This document contains no calculations or measurements, only machine-learned estimates of what each named method would give. Some random noise has been added.

With exchange and correlation described by ML-estimated HSE06, the association energy (positive = bound) for neutral defects for Feᵢ-C_Ge in diamond-cubic Ge (Fd3̄m) is 1.5 eV.
Within ML-estimated r2SCAN, the segregation energy (final minus initial energy as the dopant leaves the semiconductor interior for the best interface site) for ScPd$_{3}$ on Si (001) with substitutional N at the interface (remark: an idealized interface) comes to -2.2 eV.
For the Zn_Si substitutional defect at the plane of contact between Nb$_{3}$Ge and Si (111) (remark: an idealized interface), the segregation energy (dopant energy at the best interface site minus that inside the semiconductor) expected from ML-estimated r2SCAN is -1.89 eV.
As for Pt_Ge–Au_Ge in zinc-blende SiGe (ordered mixed crystal), the association energy for neutral defects (positive = bound) with ML-estimated HSE06 comes out at about 0.21 eV.
The ML-estimated HSE06 prediction for the pairing energy for neutral defects (> 0 is attractive) of a Na–Zn defect pair (Na_{i}–Zn_{Al}) in wurtzite AlN (P63mc) is about 5.1 eV.
[ML-estimated HSE06] The incremental binding energy (separate cluster and interstitial minus the combined complex, all neutral) for diamond-cubic Ge containing a single Hf interstitial attached to the C2V complex is 6.37 eV.
Next is the Se$_\text{P}$–S$_\text{P}$ pair in zinc-blende InP (F-43m), where ML-estimated HSE06 puts the association energy for neutral defects (positive means attraction) at 0.5 eV.
The ML-estimated r2SCAN number for the work of separation after relaxation of an interface holding Cl impurities at 1.3e15 cm⁻² between Ni (111) and Hf-terminated SrHfO$_{3}$ (010) (remark: not checked against measurements) is about 0.30 J/m^2.
Modelling a complex of one vacancy and two N and two Zn on adjoining lattice sites in Si-I with ML-estimated HSE06, one finds that the total binding energy (fully separated minus clustered, neutral charge states throughout) is 7.95 eV.
Our ML-estimated r2SCAN estimate of the bulk-to-interface transfer energy (dopant energy at the best interface site minus that in the semiconductor) for Ta at an interstitial site placed at the BaGe$_{6}$-on-Si (001) interface (remark: an idealized interface) is -1.3 eV.
Within ML-estimated r2SCAN, the segregation energy for the Ru interstitial at the interface that Si (001) forms with a-Al$_{2}$Ti$_{2}$O$_{7}$ (remark: an idealized interface; a learned potential made the glass) comes to -0.09 eV.
Within the ML-estimated HSE06 approximation, the interstitial trapping energy (energy before capture minus energy after, neutral charge states throughout) for an extra S atom between lattice sites bound to a monovacancy with two Sb substituted in its first shell in diamond cubic Si takes the value 3.3 eV.
